ML-r²SCAN+rVV10 gives CsRb2NdTl2S6 (space group Cc) a maximum phonon frequency of 322 cm-1. ML-r²SCAN+U gives SrCaMn2O6 (space group I-42m) a Debye temperature from the mean phonon frequency of 666 K.